Estimated by a model fitted to DFT

{"compound": "ScB2 (10-11) on top of Bi2Te3 (0001)", "method": "ML-r2SCAN+rVV10", "remark": "this method failed a lab check: work of separation", "work of separation [J/m²]": 0.91}